formula; space group; method; surface formation energy [J/m²]
W₂Te₃Se(120); Pmn2₁; ML-r²SCAN+rVV10; 0.62